- Ge5P12Se5 in Pm: ML-r²SCAN+rVV10 estimated VBM–CBM gap 0.14 eV
- Y2Ni3CuP4 in P-4m2: ML-r2SCAN estimated VBM–CBM gap 0.00 eV